Predictions of a model fitted to DFT for materials that may not exist

ML-DFT-r2SCAN run on K3YSe4 (Pnma) finished: bulk modulus B = 23.0 GPa
ML-DFT-r2SCAN run on AgMg2BiS4 (Pmn21) finished: bulk modulus B = 48.6 GPa
ML-r2SCAN+U run on Cs2WOCl5 (I4mm) finished: bulk modulus B = 13.3 GPa
ML-DFT-r2SCAN run on LaRh2Si (No. 63) finished: bulk modulus B = 137 GPa
ML-DFT-r2SCAN run on Hf5SnSb2 (No. 140) finished: bulk modulus B = 128 GPa
ML-DFT-r2SCAN run on Zr15CrAl16 (P4/mmm) finished: bulk modulus B = 109 GPa
ML-DFT-r2SCAN run on TeMoPb6O12 (No. 15) finished: bulk modulus B = 54 GPa
ML-DFT-r2SCAN run on TiVN2 (No. 227) finished: bulk modulus B = 278 GPa
ML-DFT-r2SCAN run on Zn4PtC3 (R-3m) finished: bulk modulus B = 147 GPa
ML-DFT-r2SCAN run on Ti7Ag2Au2 (Imm2) finished: bulk modulus B = 127 GPa
ML-DFT (LDA) run on LaZn4P2 (No. 136) finished: bulk modulus B = 98 GPa
ML-DFT-r2SCAN run on In17Ir6VO36 (No. 1) finished: bulk modulus B = 180 GPa